ML estimates for materials that may not exist (not simulated directly)

Task: estimate the ML-r2SCANh result for BeB2O4 (P2_1/c).
Answer: predicted band gap 7.71 eV

Task: estimate the ML-r2SCAN+rVV10 result for double-layer Nb3TeBr7 (remark: this method failed a lab check).
Answer: work of separation 0.247 J/m²

Task: estimate the ML-DFT (r2SCAN) result for a dilute Au dopant in Pd.
Answer: heat of solution from its element -0.13 eV

Q: What does ML-r2SCAN+rVV10 give for Fe(110) bonded to Sn-ended 211 MAX-type Zr2SnC(0001) (remark: this method failed a lab check)?
A: The work of separation is 3.30 J/m².

Q: What does ML-r2SCAN+rVV10 with HSE06 band edges give for Zn(0001) bonded to fluorite-type CeO2(110)?
A: The electron barrier is 0.91 eV.

Task: estimate the ML-DFT (r2SCAN) result for Sr2SmNbO6 (Fm-3m) (remark: 4f levels left out).
Answer: predicted band gap 3.54 eV

Q: What does ML-HSE06 with spin–orbit coupling give for the InP–Al0.9375Ga0.0625As0.6875Sb0.3125 heterointerface, (001) orientation, at the in-plane lattice constant of InP (remark: this method failed a lab check)?
A: The hole barrier from the first layer into the second is -0.38 eV.

Task: estimate the ML-r2SCAN+rVV10 result for a film of Ru(10-10) [P6_3/mmc] on Bi2O2Se(103) [I4/mmm] (remark: this method failed a lab check).
Answer: work of separation 2.14 J/m²

Task: estimate the ML-DFT (r2SCAN) result for NiGe/InAlAs2(110).
Answer: interface energy 1.04 J/m²

Task: estimate the ML-RPBE result for the (01-13) surface of CaZn3S4 (P3m1).
Answer: adsorption energy of Cl by RPBE 0.08 eV

Q: What does ML-r2SCAN+rVV10 give for a film of C(0001) [P6_3/mmc] on MoS2(0001) [R3m] (remark: this method failed a lab check)?
A: The work of separation is 0.33 J/m².

Task: estimate the ML model of a learned potential result for Si24.9Al8.3Y4.5O48.6N13.7 glass.
Answer: density 2.93 g/cm³

Q: What does ML-r2SCAN+rVV10 give for amorphous Si52Fe24Al13B11 oxide (remark: a learned potential made the glass)?
A: The Young's modulus is 63 GPa.

Q: What does ML-DFT (r2SCAN) give for Yb3Ge5/3C-SiC(001)?
A: The interface energy is 1.95 J/m².

Q: What does ML-DFT (r2SCAN) give for K5TcO6 (C2/m)?
A: The electronic permittivity by r2SCAN is 3.71.

Task: estimate the ML-DFT (r2SCAN) result for Hf2Ti3Ag4S9 (P2_1/m).
Answer: bulk modulus 70 GPa

Q: What does ML-r2SCAN+rVV10 give for P6/mmm AlB2(10-12) on Fm-3m Ba2MgWO6(110) (remark: this method failed a lab check)?
A: The work of separation is 1.50 J/m².

Q: What does ML-DFT (r2SCAN) give for the (113) surface of BaBC7 (Amm2)?
A: The work function is 2.75 eV.

Q: What does ML-r2SCAN with HSE06 band edges give for TiSe on 3C-SiC(001) (remark: this method failed a lab check)?
A: The electron barrier is 0.24 eV.

Task: estimate the ML-DFT (r2SCAN) result for the (Ba_W + W_Ba) defect complex in Ba4Sr2WO8 (F222) (charge: 0).
Answer: energy to exchange two nearby atoms 3.98 eV

Q: What does ML-r2SCAN+rVV10 give for B18.5Al13.1Ti6.9O61.4 glass (remark: a learned potential made the glass)?
A: The formation energy is -2.89 eV/atom.

Q: What does ML-r2SCAN+rVV10 with HSE06 band edges give for Bi(0001) bonded to Hf-ended orthorhombic perovskite-type SrHfO3(010)?
A: The electron barrier is 3.12 eV.

Task: estimate the ML-r2SCAN+rVV10 with HSE06 band edges result for Cu(001) bonded to orthorhombic perovskite-type NaTaO3(001).
Answer: electron barrier 0.19 eV

Task: estimate the ML-r2SCAN+rVV10 result for FrAu2AsS4 (I222).
Answer: hole mass 0.95 m_e

Q: What does ML-r2SCAN+rVV10 with HSE06 band edges give for monolayer Sb2Te3 supported on ZrSiTe (remark: this method failed a lab check)?
A: The electron barrier is 0.39 eV.

Q: What does an ML model of a dielectric-dependent hybrid with spin–orbit coupling give for Sr0.5Ca0.5SnO3/KTa0.5Nb0.5O3 on NaNbO3(001) (remark: this method failed a lab check)?
A: The hole barrier from the first layer into the second is -0.49 eV.

Q: What does ML-r2SCAN+rVV10 give for SiC:H glass (29 at.% Si, 48 at.% C and 23 at.% H, ρ = 2.002 g/cm³) (remark: a learned potential made the glass)?
A: The formation energy is 0.23 eV/atom.

Task: estimate the ML-r2SCAN+U result for BiOsO2 (R-3m).
Answer: formation energy -0.80 eV/atom

Task: estimate the ML-DFT (r2SCAN) result for Sc3Ag4Pd2Pt5W (R3m).
Answer: formation energy -0.62 eV/atom

Q: What does ML-r2SCAN+rVV10 give for a film of Tl2PtCl6(110) [Fm-3m] on ZnSe(110) [F-43m] (remark: this method failed a lab check)?
A: The work of separation is 0.24 J/m².

Task: estimate the ML-r2SCAN+rVV10 result for Si21.7Zr17.8O23.6N36.9 glass (remark: a learned potential made the glass).
Answer: formation energy -2.05 eV/atom

Q: What does ML-DFT (r2SCAN) give for SrY3PdAu (P-3m1)?
A: The plasma frequency is 2.45 eV.